At the ML-r²SCAN level, Mo$_{3}$P$_{2}$Sr (space group C2/m) shows a plasma frequency of 2.51 eV.
At the ML-r²SCAN level, ordered Hf$_{1.2}$Zr$_{0.8}$IrRu (space group P4/mmm) shows a plasma frequency of 4.26 eV.
At the ML-r²SCAN level, PmSn$_{3}$U (space group Immm) shows a plasma frequency of 2.38 eV.
According to ML-r²SCAN, Ge$_{6}$Mg$_{2}$Y (space group P6/mmm) has a plasma frequency of 6.01 eV.
According to ML-r²SCAN, Ca$_{2}$GeIrN (space group P4/mmm) has a plasma frequency of 5.30 eV.
According to ML-r²SCAN, SrPd2In (space group Amm2) has a plasma frequency of 4.55 eV.
According to ML-r²SCAN, AuCa$_{4}$Sn$_{3}$ (space group Pmm2) has a plasma frequency of 2.81 eV.
According to ML-r²SCAN, La$_{5}$O$_{12}$Ti$_{2}$ (space group C2/m) has a plasma frequency of 0.70 eV.
At the ML-r²SCAN level, InIrRhZr (space group F$\bar{4}$3m) shows a plasma frequency of 4.18 eV.
At the ML-r²SCAN level, Ti4Nb3Pt2 (space group I4/mmm) shows a plasma frequency of 3.90 eV.
According to ML-r²SCAN, La$_{2}$Pt$_{3}$RuSn$_{4}$ (space group P$\bar{4}$m2) has a plasma frequency of 3.49 eV.
At the ML-r²SCAN level, LaPdAu (space group P-6m2) shows a plasma frequency of 4.05 eV.